# Properties predicted by machine learning for materials that may not exist

We ran ML-DFT-r2SCAN on K₂PtAs₆O₁₈ (space group R3̄) and found that its hydrostatic bulk modulus is 42 GPa.